Compound  Symmetry  Method  Remark  Result
orthorhombic Sb2S3(100) grown on rosiaite-type PbSb2O6(11-20)  -  ML-r2SCAN+rVV10  this method failed a lab check  work of separation 0.59 J/m²
amorphous Mg0.43Ba0.34Al0.23O1.115  -  ML-r²SCAN  a learned potential made the glass  static dielectric constant 12.4
amorphous As27Ge25Se34Si14  -  ML-r2SCAN+D3  a learned potential made the glass  formation energy -0.07 eV/atom
GdHgO2(01-12)  R-3m  ML-RPBE  -  adsorption energy of H by RPBE 0.00 eV